Machine-learning estimates for known or invented materials (not first-principles results):

Calculations on BaAu2Zn3 (No. 12) with ML-DFT-r2SCAN yield an elastic modulus c44 of 22.0 GPa. With ML-DFT-r2SCAN, we obtain for Pd5RhB2 (No. 71) a hyperbolic spectral bandwidth Δ(ħω) of 0.000 eV. Calculations on LiCu3Hg3Te3ICl3 (P1) with ML-r2SCAN shifted to the HSE06 gap yield a Δn at 589 nm of 0.52. Calculations on Na2NiF6 (No. 225) with ML-r2SCAN with spin–orbit coupling yield a conduction-electron spin splitting of 0.0 meV. Calculations on MnPd14In (No. 164) with ML-DFT-r2SCAN yield a current spin polarization of 18 %. With ML-DFT-HSE06, we obtain for La3Al2RhO9 (No. 164) a predicted lowest direct bandgap including spin-orbit interaction of 3.66 eV. Calculations on Sc2CuSi7Mo3 (P63/mmc) with ML-DFT-r2SCAN yield a site magnetic moment (max.) of 0.175 Bohr magnetons. With ML-DFT-r2SCAN, we obtain for RhPt7Cu4 (No. 164) an elastic modulus c33 of 359 GPa. Calculations on ZnIn2Co12Re3Ru6 (P4/mmm) with ML-DFT-r2SCAN yield a sound velocity vT (shear mode) of 2.89 km s⁻¹. Calculations on CoNi2Rh (I-4m2) with ML-DFT-r2SCAN yield a crystal density of 10.0 g/cc. Calculations on Bi4SeS5 (No. 12) with ML-r2SCAN+rVV10 shifted to the HSE06 gap yield a predicted absorption onset energy minus bandgap of 0.180 eV. With ML-r2SCAN with HSE06 band edges, we obtain for an interstitial H atom (H_i) in Zr3TiO8 (No. 121) (at the chemical potential limit most favorable to the defect) (remark: further charges may be stable) an E_form at the VBM (q = +1) of -1.88 eV.